Machine-learned estimates follow: all values approximate what the named method would give, and none is a calculation or measurement. Some random noise has been added.

We report the ML-predicted r2SCAN relaxed separation work (lower of the values for leaving the impurity on the film or on the substrate) for Nb(110) on MgO(001) (rock salt structure) with 7.1 B atoms per square nanometre between them (remark: not checked against measurements) as about 0.6 J/m2.
The table lists the ML-predicted r2SCAN work of adhesion (energy per area to part the interface into relaxed surfaces, leaving the impurity where the energy is lower) for an interface holding a sheet density of 1.1e15 Cl atoms per cm² between Al(001) and ReB2(10-10) (rhenium diboride structure) (remark: not checked against measurements) as about 0.80 J/m2.
Result for Rh(001)/AlF3(10-10) (rhombohedral trifluoride structure) with an amount of C equivalent to 1/3 ML between film and substrate (remark: this method failed a lab check: a work of adhesion's change between two substrates), ML-predicted r2SCAN+rVV10 level, relaxed interfacial work of separation: 0.26 J/m².
The ML-predicted r2SCAN+rVV10 prediction for the relaxed adhesion energy (work per area to split the interface, minimized over which surface keeps the impurity) of the Rh(111)/monazite-type LaPO4(010) stack with 8.1e14 Mn atoms per square centimetre between the layers (remark: this method failed a lab check: a work of adhesion's change between two substrates) is 0.9 J/m2.
If ML-predicted r2SCAN is used for a layer of Ba(110) on a substrate of rock salt-type TiN(110) with 5.0e14 Cl atoms per square centimetre sandwiched between them (remark: not checked against measurements), the resulting relaxed interfacial work of separation is 1.6 J/m².
Entry for an overlayer of NiAl(110) on TiC(110) (rock salt structure) with 5.0e14 H atoms per square centimetre at the buried interface (remark: this method has passed no lab check, and failed one on pairs that react): ML-predicted r2SCAN+rVV10 work of adhesion (energy per area to part the interface into relaxed surfaces, leaving the impurity where the energy is lower) = 2.8 J/m².
ML-predicted r2SCAN+rVV10 predicts the separation energy per unit area (after relaxation, impurity kept on the side that minimizes the energy) for the Sb(0001)/ZrO2-ended BaZrO3(001) (cubic perovskite structure) interface with Cr at 0.75 monolayer coverage (remark: this method failed a lab check: a work of adhesion's change between two substrates) to be about 0.95 J/m².
ML-predicted r2SCAN predicts the relaxed work of separation for an interface holding an amount of Si equivalent to 1.21 ML between Tl(0001) and ζ-Fe2N-type W2C(111) (remark: not checked against measurements) to be 0.7 J/m2.
Within ML-predicted r2SCAN, the relaxed interfacial work of separation for a film of Cu(111) on B-ended TaB2(0001) (aluminium diboride structure) with 12.1 B atoms per square nanometre at the interface (remark: not checked against measurements) comes to about 1.9 J/m2.
The ML-predicted r2SCAN+rVV10 number for the relaxed separation energy per unit area of the Au(111)/Pd-ended delafossite-type PdCoO2(0001) junction incorporating 6.3e14 atoms/cm² of S (remark: this method has passed no lab check, and failed one on pairs that react) is 0.74 J/m2.
